Surrogate-model predictions

## Fd-3m Bi2Ir2O7(100) on I4/mmm CsAuCl3(001)
ML-predicted r²SCAN+rVV10 results
remark: this method failed a lab check: work of separation
interfacial work of separation: 0.44 J/m2

## Fm-3m PaN(100) on I4/mcm Ta2Ni(110)
ML-predicted r²SCAN+rVV10 results
interfacial work of separation: 3.53 J/m2